Crystal	Space group	Functional	Valence spin splitting coefficient α [eV Å]
F10GaINa2	Cm	ML-r2SCAN with spin–orbit coupling	0.0687
platinous iodide	R-3m	ML-r2SCAN with spin–orbit coupling	0.0000
ordered K0.25Na0.75AsI4	C2/m	ML-r2SCAN with spin–orbit coupling	0.0000
Br6Mg2Sr	P-31m	ML-r2SCAN with spin–orbit coupling	0.0000
Ca2Cs3F9Mg	P-3m1	ML-r2SCAN with spin–orbit coupling	0.0000
CdN8O2Rb4S2	P-1	ML-r2SCAN with spin–orbit coupling	0.0000
Ge24H26N4O14V	P-1	ML-r2SCAN with spin–orbit coupling	0.0000
BCaNaS3	C2/m	ML-r2SCAN with spin–orbit coupling	0.0000